Surrogate-model predictions

LaSb(100) (Fm3̄m) on MgSiN₂(100) (Pna2₁); surrogate r²SCAN+rVV10 (remark: this method failed a lab check: work of separation); ideal work of separation 1.1 J/m2
RhF₃(0001) (R3̄c) on Ba₃P₂O₈(0001) (R3̄m); surrogate r²SCAN+rVV10; ideal work of separation 1.54 J/m2
Pm-3m TbZn(110) on P6/mmm TiB2(10-11); surrogate r²SCAN+rVV10; ideal work of separation 2.93 J/m2
Ni₃Si(111) (Pm3̄m) on Tl₂O(0001) (R3̄m); surrogate r²SCAN+rVV10 (remark: this method failed a lab check: work of separation); ideal work of separation 1.04 J/m2
Nb(111) (Im3̄m) on TaN(101̄1) (P6̄m2); surrogate r²SCAN+rVV10; ideal work of separation 4.57 J/m2
CdF₂(111) (Fm3̄m) on TlAgTe(001) (Pnma); surrogate r²SCAN+rVV10; ideal work of separation 0.34 J/m2
P63/mmc Ti2InN(0001) on Ibam Ba2ZnAs2(110); surrogate r²SCAN+rVV10 (remark: this method failed a lab check: work of separation); ideal work of separation 1.54 J/m2
Ta(110) (Im3̄m) on La₂O₃(0001) (P3̄m1); surrogate r²SCAN+rVV10 (remark: this method failed a lab check: work of separation); ideal work of separation 1.7 J/m2
Ag(111)/TaN-terminated TaN(112̄1) (ε-TaN structure); surrogate r²SCAN+rVV10 (remark: this method has passed no lab check, and failed one on pairs that react); ideal work of separation 2.01 J/m2
Ta₂B(211) (I4/mcm) on Al(111) (Fm3̄m); surrogate r²SCAN+rVV10; ideal work of separation 3.85 J/m2
BaAg₂(011) (Imma) on KBr(100) (Fm3̄m); surrogate r²SCAN+rVV10 (remark: this method failed a lab check: work of separation); ideal work of separation 0.4 J/m2
Pm-3m LuMg(100) on Pnma SrCaGe(100); surrogate r²SCAN+rVV10 (remark: this method failed a lab check: work of separation); ideal work of separation 1.12 J/m2
Zr(0001)/VB(101) (CrB structure); surrogate r²SCAN+rVV10 (remark: this method has passed no lab check, and failed one on pairs that react); ideal work of separation 4.25 J/m2
CoSi₂(110) (Fm3̄m) on TiRe(110) (Pm3̄m); surrogate r²SCAN+rVV10; ideal work of separation 4.82 J/m2
MnPt(101) (P4/mmm) on ZrIr₃(100) (Pm3̄m); surrogate r²SCAN+rVV10; ideal work of separation 4.74 J/m2
Cu₂GeTe₃(101) (Imm2) on RbHoSe₂(0001) (R3̄m); surrogate r²SCAN+rVV10 (remark: this method failed a lab check: work of separation); ideal work of separation 0.27 J/m2